Surrogate-model predictions

At the surrogate r2SCAN+rVV10 level, the ZnAl2O4 (111) (Fd-3m)/SnNb2O6 (100) (C2/c) interface shows a W_sep of 2.2 J/m². According to surrogate r2SCAN+rVV10, P4/mmm MnIr(110) on R-3m RbLuS2(0001) (remark: this method failed a lab check: work of separation) has a W_sep of 0.4 J/m².